Estimated by a model fitted to DFT

Q: What does ML-r²SCAN+rVV10 give for orthorhombic Ag₃Sn(100) grown on orthorhombic CuTe(001)?
A: The work of separation W_sep is 0.6 J/m^2.

Task: estimate the ML-r²SCAN+rVV10 result for F-43m InP(110) on Imma NiFe2O4(100) [spinel (110)].
Answer: work of separation W_sep 1.4 J/m^2

Task: estimate the ML-r²SCAN+rVV10 result for B2 ErMg(100) grown on cubic NiMnSb(100).
Answer: work of separation W_sep 3.2 J/m^2

Task: estimate the ML-r²SCAN+rVV10 result for monoclinic Pt₃Si(111̄) grown on cubic TmMg(110).
Answer: work of separation W_sep 4.1 J/m^2